At the ML-r²SCAN+rVV10 level, P21/c La2SiO5(010) on Fm-3m VN(100) (remark: this method failed a lab check) shows a work of separation (WoS) of 0.97 J/m^2.

According to ML-r²SCAN, SrRhTeO6 in P312, #149 has a conduction-band effective mass of 10.3 m0.

According to ML-r²SCAN on a learned potential's paths, Co diffusion via vacancies in MgCo6Ge6 in P6/mmm, #191 (path: the easiest) has an E_m of 1.54 eV.

At the ML-r²SCAN level, Tl9In3Ag4O20 in P1, #1 shows a bulk modulus of 116 GPa.

At the ML-r²SCAN+rVV10 level, a (131)-oriented Sn2TeS6 surface in C2/m, #12 (from the bulk band edges) shows an ionization potential of 6.10 eV.

According to ML-r²SCAN, ScCu on AlGaSb2(110) has an interfacial energy γ of -0.42 J/m^2.

According to ML-HSE06 + SOC, the InAs–AlAs1−xSbx (x = 0.9375) heterointerface, pseudomorphic on GaSb(001) (remark: this method failed a lab check) has a band offset VBM(InAs) − VBM(AlAs0.0625Sb0.9375) of -0.16 eV.

At the ML-r²SCAN level, Mn2Rh2Al in I4/mmm, #139 shows a shear elastic modulus of 85 GPa.

At the ML-r²SCAN+rVV10 level, amorphous Zr18As12Nb70 alloy (remark: a learned potential made the glass) shows a Young's modulus of 111 GPa.

According to ML-r²SCAN with hybrid band edges, an a-Ge2Sm2O7/monolayer MoS2 gate stack (remark: a learned potential made the glass; this method failed a lab check; 4f levels left out) has a band offset CBM(Ge2Sm2O7) − CBM(MoS2) of 2.09 eV.

According to ML-r²SCAN, the La5Si3/ZnO(0001) interface has an interfacial energy γ of -4.13 J/m^2.

According to ML-RPBE, a (110)-oriented Li2Ru3B surface in P4_332, #212 has an E_ad of S using RPBE of -2.43 eV.

According to ML-r²SCAN, the (100) surface of SrLaMgTaO6 in F-43m has an ionization potential of 4.88 eV.

At the ML-r²SCAN level, aluminum dissolved at low concentration in face-centered cubic gold shows an enthalpy of dissolution of the solute from its elemental form of -0.82 eV.

According to ML-r²SCAN, a (30-1)-oriented La8Se3S9 surface in P2_1/m, #11 has an ionization potential of 5.52 eV.

According to ML-r²SCAN+rVV10, LiSc2O3 in Cmmm, #65 has a formation energy from the elements of -3.26 eV atom⁻¹.